Within ML-r2SCAN+U, CdFeScO4 (P21/m) (at 300 K) is found to have a frequency below which heat is carried (90%) of 253 cm-1.
Within ML-r2SCAN+rVV10, TmOBr (Pmmn) (at 300 K) is found to have a frequency below which heat is carried (90%) of 365 cm-1.
Within ML-r2SCAN, KNaSiO3 (Pna21) (at 300 K) is found to have a frequency below which heat is carried (90%) of 366 cm-1.
MnMg₃O₄ (Pmn2₁) (for T = 300 K) was studied in ML-r2SCAN, where its frequency below which heat is carried (90%) equals 228 cm-1.